Si0.21875Ge0.78125/Si0.875Ge0.125 interface, coherently strained to (001)-oriented Si / ML-HSE06 + spin-orbit coupling (remark: this method failed a lab check) / hole barrier from the first layer into the second: 0.7 eV
ZrMn3O2F6 (C2), calculated at 300 K / ML-r2SCAN+U / isotopically pure lattice thermal conductivity: 2.2 W/(m K)
PtRhCa2 (P4/mmm) / ML-r2SCAN / formation energy: -0.6 eV per atom
Al0.1875Ga0.8125Sb/In0.0625Ga0.9375As0.25Sb0.75 on GaSb(001) / ML-HSE06 + spin-orbit coupling (remark: this method failed a lab check) / electron barrier from the first layer into the second: -0.4 eV
PaSBr3 (C2/m), temperature: 300 / ML-r2SCAN / mean lattice thermal conductivity with one isotope of each element at 300 K by the Boltzmann equation in r2SCAN: 0.7 W/(m K)
erbium oxyorthosilicate (Cmc21) / ML-r2SCAN / formation energy: -3.7 eV per atom
amorphous Hf41Ta29Si25La5 oxynitride with 13% N / ML-r2SCAN+rVV10 (remark: a learned potential made the glass) / formation energy: -3.1 eV/atom
Pn-3m SiC2N4(110) on Pa-3 RuTe2(100) / ML-r2SCAN+rVV10 with HSE06 band edges / valence offset (film less substrate): -1.5 eV